Estimated by a model fitted to DFT

rhombohedral Sb (0001)/tetragonal Sr<sub>4</sub>P<sub>2</sub>O (101) by ML-predicted r2SCAN+rVV10 (remark: this method failed a lab check: work of separation) => work of separation 0.55 J m-2
Sc (0001) on a B-ended YB<sub>2</sub> (0001) substrate by ML-predicted r2SCAN+rVV10 (remark: this method has passed no lab check, and failed one on pairs that react) => work of separation 7.22 J m-2
Pm-3m Cu3Au(110) on P4/nmm TaMoN(001) by ML-predicted r2SCAN+rVV10 => work of separation 1.93 J m-2
tetragonal PbClF (001)/orthorhombic Sb<sub>2</sub>Se<sub>3</sub> (101) by ML-predicted r2SCAN+rVV10 => work of separation 0.21 J m-2
body-centered cubic Mo (110)/face-centered cubic Pd (100) by ML-predicted r2SCAN+rVV10 => work of separation 5.02 J m-2
cubic TiC (100)/cubic C (111) by ML-predicted r2SCAN+rVV10 (remark: this method failed a lab check: work of separation) => work of separation 4.03 J m-2
hexagonal Zr<sub>5</sub>Ge<sub>3</sub> (10-10)/hexagonal WN (10-10) by ML-predicted r2SCAN+rVV10 => work of separation 3.52 J m-2
Os (0001) on a WO<sub>3</sub> (010) substrate by ML-predicted r2SCAN+rVV10 (remark: this method failed a lab check: a work of adhesion's change between two substrates) => work of separation 0.87 J m-2
cubic YPt<sub>3</sub> (111)/rhombohedral Al<sub>4</sub>C<sub>3</sub> (0001) by ML-predicted r2SCAN+rVV10 (remark: this method failed a lab check: work of separation) => work of separation 1.74 J m-2
R-3m Bi2Te2S(0001) on R-3m Bi2Te2Se(0001) by ML-predicted r2SCAN+rVV10 => work of separation 0.3 J m-2
cubic Ir (110)/D88 Ti<sub>5</sub>Si<sub>3</sub> (10-11) by ML-predicted r2SCAN+rVV10 => work of separation 6.01 J m-2
face-centered cubic Ag (100)/cubic Ti<sub>2</sub>C (100) by ML-predicted r2SCAN+rVV10 => work of separation 2.13 J m-2
orthorhombic perovskite SrNbO<sub>3</sub> (101)/cubic SrTiO<sub>3</sub> (100) by ML-predicted r2SCAN+rVV10 (remark: this method failed a lab check: work of separation) => work of separation 3.28 J m-2
cubic LuS (100)/kesterite-type Cu<sub>2</sub>ZnSnS<sub>4</sub> (100) by ML-predicted r2SCAN+rVV10 (remark: this method failed a lab check: work of separation) => work of separation 1.56 J m-2
Pm-3n V3Sn(110) on Cmcm Fe3Al2Si4(010) by ML-predicted r2SCAN+rVV10 => work of separation 4.9 J m-2
Re (0001) on a layered boron nitride-type BN (0001) substrate by ML-predicted r2SCAN+rVV10 (remark: this method failed its lab check) => work of separation 0.57 J m-2
monoclinic TaSb<sub>2</sub> (20-1)/hexagonal close-packed Os (10-10) by ML-predicted r2SCAN+rVV10 => work of separation 2.88 J m-2
cubic YZn (100)/A15 W (111) by ML-predicted r2SCAN+rVV10 => work of separation 4.18 J m-2
Ti (0001) on a Ta<sub>2</sub>O<sub>5</sub> (110) substrate by ML-predicted r2SCAN+rVV10 (remark: this method failed a lab check: a work of adhesion's change between two substrates) => work of separation 3.05 J m-2
tetragonal PdS (001)/cubic SnTe (100) by ML-predicted r2SCAN+rVV10 => work of separation 1.01 J m-2
cubic TiRu (100)/tetragonal Hf<sub>2</sub>Si (211) by ML-predicted r2SCAN+rVV10 => work of separation 5.17 J m-2
Fm-3m Ag(111) on P42/nmc Nb4O5(100) by ML-predicted r2SCAN+rVV10 => work of separation 2.22 J m-2
Fm-3m PrH2(110) on P63mc ZnO(11-20) by ML-predicted r2SCAN+rVV10 (remark: this method failed a lab check: work of separation) => work of separation 1.83 J m-2
Cu3Au-type VIr<sub>3</sub> (111)/β-Mg<sub>2</sub>Si (111) by ML-predicted r2SCAN+rVV10 (remark: this method failed a lab check: work of separation) => work of separation 2.57 J m-2